Machine-learning estimates, not calculations

| Formula | Theory | Interfacial work of separation [J/m²] |
|---|---|---|
| lanthanum (0001) [P6₃/mmc]/TaIr₃ (100) [Pm3̄m] interface | estimated r2SCAN+rVV10 | 4.2 |
| molybdenum disulfide (0001) [P6₃/mmc]/SrMg₂Sb₂ (0001) [P3̄m1] interface | estimated r2SCAN+rVV10 | 0.4 |